Ga(010)–diamond-type C(110) interface by ML-r²SCAN+rVV10 with HSE06 band edges => n-type Schottky barrier height 4.10 eV